A fitted model's guesses:

- cubic La₂Hf₂O₇(110)/tetragonal Bi₂O₂Se(112) junction: ML-r2SCAN+rVV10 (remark: this method failed a lab check) work of separation 0.73 J m-2
- tetragonal Bi₂O₂Se(112)/tetragonal InBi(001) junction, coincidence cell 2: ML-r2SCAN+rVV10 (remark: this method failed a lab check) work of separation 0.42 J m-2